Surrogate-model predictions

ML-r2SCAN+rVV10 run on ZnSe (111)A (F-43m) on a GaAs (111)A (F-43m) substrate finished: separation work = 0.9 J m-2
ML-r2SCAN+rVV10 run on AgMg (110)/PtCoO2 (01−12) (delafossite type) (remark: this method has passed no lab check, and failed one on pairs that react) finished: ideal work of separation (W_sep) = 2.2 J m-2
ML-r2SCAN+rVV10 run on Bi2Te3 (0001) (R-3m) on a ThCl4 (100) (I41/amd) substrate finished: separation work = 0.2 J m-2
ML-r2SCAN+rVV10 run on MgAg (100) (Pm-3m) on a RbN3 (001) (I4/mcm) substrate (remark: this method failed a lab check: work of separation) finished: separation work = 0.6 J m-2
ML-r2SCAN+rVV10 run on Au (110) (Fm-3m) on a ZrRu (111) (Pm-3m) substrate finished: separation work = 3.7 J m-2
ML-r2SCAN+rVV10 run on CuGaTe2 (110) (I-42d) on a Na2Te (111) (Fm-3m) substrate finished: separation work = 0.3 J m-2
ML-r2SCAN+rVV10 run on HfW2 (100) (Fd-3m) on a ZrAl3 (001) (I4/mmm) substrate finished: separation work = 4.2 J m-2
ML-r2SCAN+rVV10 run on TaS3 (10-1) (P21/m) on a SrIn2O4 (101) (Pnma) substrate (remark: this method failed a lab check: work of separation) finished: separation work = 0.4 J m-2
ML-r2SCAN+rVV10 run on LaPt2 (110) (Fd-3m) on a Ba3As2O8 (01-12) (R-3m) substrate (remark: this method failed a lab check: work of separation) finished: separation work = 1.3 J m-2
ML-r2SCAN+rVV10 run on ScGe2 (010) (Cmcm) on a MgTi2O5 (001) (Cmcm) substrate (remark: this method failed a lab check: work of separation) finished: separation work = 1.6 J m-2
ML-r2SCAN+rVV10 run on Co (0001) (P63/mmc) on a SrCaSn (100) (Pnma) substrate (remark: this method failed a lab check: work of separation) finished: separation work = 1.5 J m-2
ML-r2SCAN+rVV10 run on YGe3 (010) (Cmcm) on a MoO2 (100) (P42/mnm) substrate finished: separation work = 2.4 J m-2
ML-r2SCAN+rVV10 run on Mo (100) (Im-3m) on a RuO2 (110) (P42/mnm) substrate finished: separation work = 5 J m-2
ML-r2SCAN+rVV10 run on Ir (111)/HfC (110) (rock salt type) (remark: this method has passed no lab check, and failed one on pairs that react) finished: ideal work of separation (W_sep) = 5 J m-2
ML-r2SCAN+rVV10 run on Ca3PN (110) (Pm-3m) on a CsHgF3 (110) (Pm-3m) substrate finished: separation work = 2.2 J m-2
ML-r2SCAN+rVV10 run on InGaP2 (001) (P-4m2) [zincblende (100)] on a Li2Te (111) (Fm-3m) substrate finished: separation work = 0.7 J m-2
ML-r2SCAN+rVV10 run on Pb (001)/Ti-terminated Ti2SnC (0001) (211 MAX type) (remark: this method has passed no lab check, and failed one on pairs that react) finished: ideal work of separation (W_sep) = 2.5 J m-2
ML-r2SCAN+rVV10 run on Pd7Se4 (100) (P21212) on a K (100) (Im-3m) substrate finished: separation work = 1.5 J m-2
ML-r2SCAN+rVV10 run on ZrC (100) (Fm-3m) on a BaHBr (001) (P4/nmm) substrate (remark: this method failed a lab check: work of separation) finished: separation work = 0.4 J m-2
ML-r2SCAN+rVV10 run on TiRu (110) (Pm-3m) on a RuO2 (110) (P42/mnm) substrate finished: separation work = 4.7 J m-2
ML-r2SCAN+rVV10 run on CaO2H2 (0001) (P-3m1) on a GaN (10-10) (P63mc) substrate finished: separation work = 1 J m-2
ML-r2SCAN+rVV10 run on V6C5 (0001) (P3112) on a CdSe (110) (F-43m) substrate (remark: this method failed a lab check: work of separation) finished: separation work = 1.5 J m-2
ML-r2SCAN+rVV10 run on Fm-3m Co2FeAl(100) on I-42m Cu2HgSiTe4(001) (remark: this method failed a lab check: work of separation) finished: separation work = 2.4 J m-2
ML-r2SCAN+rVV10 run on SrSn2As2 (0001) (R-3m) on a RuAl (100) (Pm-3m) substrate finished: separation work = 2.7 J m-2
ML-r2SCAN+rVV10 run on VIr3 (100) (Pm-3m) on a Ti2O (0001) (P-3m1) substrate finished: separation work = 6.8 J m-2
ML-r2SCAN+rVV10 run on TaSi2 (10-10) (P6422) on a Ta2C (0001) (P-3m1) substrate finished: separation work = 4.4 J m-2
ML-r2SCAN+rVV10 run on Ni (110) (Fm-3m) on a ZnSiN2 (010) (Pna21) substrate (remark: this method failed a lab check: work of separation) finished: separation work = 2.5 J m-2
ML-r2SCAN+rVV10 run on NbIr (100) (P4/mmm) on a Mo2N (001) (I41/amd) substrate finished: separation work = 4 J m-2
ML-r2SCAN+rVV10 run on Pmmn Cu3Al(001) on Cmcm ScSi(001) finished: separation work = 2.4 J m-2
ML-r2SCAN+rVV10 run on Zr (0001) (P63/mmc) on an Ir4Si5 (001) (P21/m) substrate finished: separation work = 4 J m-2
ML-r2SCAN+rVV10 run on Pnma TiSi(210) on P4/mbm KAlF4(001) (remark: this method failed a lab check: work of separation) finished: separation work = 0.2 J m-2
ML-r2SCAN+rVV10 run on P6/mmm ThIr5(11-21) on I4/mmm In(101) finished: separation work = 3 J m-2